# Predictions of a model fitted to DFT for materials that may not exist (not first-principles results)

[ML-r2SCAN+rVV10 with HSE06 band edges] I4/mcm Ta2Ni(101) on Pnma LaGaO3(001), fit 2 (remark: this method failed a lab check): electron barrier = 1.56 eV
[ML-DFT-HSE06] LaSc7O12 (C2/c): predicted band gap = 5.42 eV